Estimates for ideal, clean interfaces

When cubic SrTl(110) deposited on fcc Pt(111) is calculated with ML-estimated r2SCAN+rVV10, the ideal work of separation is 3.16 J m⁻².
When hexagonal Nb₃Se₄(10-10) deposited on orthorhombic CsCuO(100) is calculated with ML-estimated r2SCAN+rVV10 (remark: this method failed a lab check: work of separation), the ideal work of separation is 1.01 J m⁻².
When hexagonal Ru(10-10) deposited on rhombohedral RbLaS₂(10-11) is calculated with ML-estimated r2SCAN+rVV10 (remark: this method failed a lab check: work of separation), the ideal work of separation is 1.6 J m⁻².
When Heusler Co₂FeSi(100) deposited on SiO₂(100) [P4₁2₁2] is calculated with ML-estimated r2SCAN+rVV10 (remark: this method failed a lab check: work of separation), the ideal work of separation is 2.31 J m⁻².
When orthorhombic CuTe(001) deposited on orthorhombic PdSi(101) is calculated with ML-estimated r2SCAN+rVV10, the ideal work of separation is 0.76 J m⁻².
When orthorhombic InPO₄(011) deposited on trigonal CaMg₂As₂(0001) is calculated with ML-estimated r2SCAN+rVV10, the ideal work of separation is 1.36 J m⁻².
When hexagonal WC(10-10) deposited on cubic Li₃Sb(111) is calculated with ML-estimated r2SCAN+rVV10 (remark: this method failed a lab check: work of separation), the ideal work of separation is 1.56 J m⁻².
When bcc W(100) deposited on rhombohedral BaNiF₆(11-20) is calculated with ML-estimated r2SCAN+rVV10 (remark: this method failed a lab check: work of separation), the ideal work of separation is 4.01 J m⁻².
When fcc Al(111) deposited on rhombohedral RbErS₂(10-14) is calculated with ML-estimated r2SCAN+rVV10 (remark: this method failed a lab check: work of separation), the ideal work of separation is 0.66 J m⁻².
When Pm-3m YbIn(100) on P63/mmc NiAs(10-11) is calculated with ML-estimated r2SCAN+rVV10, the ideal work of separation is 2.51 J m⁻².
When orthorhombic FeB(110) deposited on MoSi2-type TaNi₂(112) is calculated with ML-estimated r2SCAN+rVV10, the ideal work of separation is 4.44 J m⁻².
We ran ML-estimated r2SCAN+rVV10 on D03 Fe₃Si(110) deposited on cubic CsPbBr₃(110) (remark: this method failed a lab check: work of separation) and found that its ideal work of separation is 0.92 J m⁻².
We ran ML-estimated r2SCAN+rVV10 on rock-salt HoS(100) deposited on tetragonal AgInSe₂(103) (remark: this method failed a lab check: work of separation) and found that its ideal work of separation is 1.07 J m⁻².
We ran ML-estimated r2SCAN+rVV10 on Cmc21 Y3GaO6(110) on P21/m ZrS3(001) and found that its ideal work of separation is 0.49 J m⁻².
When cubic LaZn(110) deposited on hexagonal MoC(10-10) is calculated with ML-estimated r2SCAN+rVV10, the ideal work of separation is 3.45 J m⁻².
We ran ML-estimated r2SCAN+rVV10 on bcc Li(110) deposited on monoclinic CoGe(001) and found that its ideal work of separation is 2.43 J m⁻².
When Mg(0001) on YTaO4(010) (M′-fergusonite structure) is calculated with ML-estimated r2SCAN+rVV10 (remark: this method failed a lab check: a work of adhesion's change between two substrates), the ideal work of separation is 0.66 J m⁻².
When P-4m2 InGaAs2(100) [zincblende (110)] on Fm-3m LiH(100) is calculated with ML-estimated r2SCAN+rVV10, the ideal work of separation is 0.35 J m⁻².
When R-3m PtCoO2(0001) on P-62m Pd2Ge(10-10) is calculated with ML-estimated r2SCAN+rVV10, the ideal work of separation is 4.56 J m⁻².
When perovskite NdScO₃(100) deposited on orthorhombic SrHfO₃(001) is calculated with ML-estimated r2SCAN+rVV10, the ideal work of separation is 3.05 J m⁻².
When TiSi₂(010) [Fddd] deposited on trigonal BaSb₂O₆(11-20) is calculated with ML-estimated r2SCAN+rVV10 (remark: this method failed a lab check: work of separation), the ideal work of separation is 2.82 J m⁻².
When AlB2-type YSi₂(11-20) deposited on hexagonal CrSb(10-10) is calculated with ML-estimated r2SCAN+rVV10, the ideal work of separation is 1.27 J m⁻².
We ran ML-estimated r2SCAN+rVV10 on L12 ScRh₃(110) deposited on hexagonal Zr(0001) and found that its ideal work of separation is 5.23 J m⁻².
We ran ML-estimated r2SCAN+rVV10 on orthorhombic SrCaSn(100) deposited on orthorhombic SrCaGe(001) and found that its ideal work of separation is 0.81 J m⁻².